Estimates, from a fitted model

# room-temperature ML-estimated modulus of rigidity for Zr₀.₉₅Mn₀.₀₅
value = '36 gigapascals'
Nb₀.₈₇Zr₀.₁₃As (ML-estimated shear modulus: 89 GPa)
Meanwhile, the ML-estimated shear modulus of KMn₀.₈₅Cd₀.₁₅Sb is 15.0 GPa.
The ML-estimated Hill shear modulus associated with SrCuO is 40.0 GPa.